Neural-network predictions for known or invented materials (not calculations).

Calculations on amorphous S22Se56Si22 with an ML model of a learned potential yield a density of 2.9 g/cm^3.